* As₄P₂Pt₃O₂₁(013) (space group No. 24): ML-DFT-r2SCAN ionization energy 7.22 eV